| Compound | Symmetry | Method | Modulus of rigidity (G) [GPa] |
|---|---|---|---|
| Na3CaFe2(PO4)3 | Cmcm | ML-r²SCAN+U | 44.8 |
| tetragonal Sr14Cu2SiNi4Ge13 | P4/mmm | ML-r²SCAN+rVV10 | 30.9 |